Formula, Space group, Theory, Remark, Result
Ca4TiNb3N8, R-3m, ML-r²SCAN, -, "ħω_p (intraband, unscreened) 4.33 eV"
La4Na6MgS10, Cmm2, ML-r²SCAN, -, second-order elastic constant C11 96 GPa
GdAl2Ge4, P-6m2, ML-r²SCAN, -, reflectance at the local minimum of the reflection spectrum 51.0 %
La12ScFe3O2, Fm-3m, ML-r²SCAN, "probably metallic, and in good metals electrons carry most of the heat", κ_min 0.395 W/m-K
Ca6Bi2AsPt6, Cmmm, ML-r²SCAN+rVV10, -, lowest free-carrier plasma energy 1.83 eV
Ca3PdAl3Ga2, P-62m, ML-r²SCAN, -, imaginary part of the dielectric constant due to interband transitions at 1.25 eV 25.6
Rb3Ba3SbAs2O12, P-1, ML-r²SCAN + SOC, -, CB spin-splitting coefficient α 0.0000 eV Å
Na2Ba2SrGa4F20, P21/c, ML-r²SCAN, -, atomization energy per atom 4.66 eV atom⁻¹
La2Co3IrSi4, P-4m2, ML-r²SCAN, -, "ħω_p (intraband, unscreened) 3.37 eV"
Th3SnO, Cmcm, ML-r²SCAN, -, average sound velocity 2.21 km/s
Cr6Ge9H4Pb6O35, P3, ML-r²SCAN+rVV10, -, splitting of the top two valence bands 0.013 eV
BeP2, P43212, ML-r²SCAN, -, F_vib including zero-point energy at 298 K 53 meV per atom
Ca3Sb3Sn, Cmcm, ML-r²SCAN, -, solar absorptance αs (opaque) 54.8 %
Ba2SrTa3Zn3N9, Cmcm, ML-r²SCAN shifted to the HSE06 gap, -, birefringence value (Δn) at λ = 589 nm 0.089
amorphous Cu2Fe42Ni56 alloy, -, ML-r²SCAN, a learned potential made the glass, mean number of nearest neighbours 12.4
CuInCr4S8(110), F-43m, ML-r²SCAN, -, scalar surface stress ½ Tr f (positive if tensile) 0.09 N/m